"Cu2 Mo1 Si4","ML-estimated Young's modulus","260 GPa"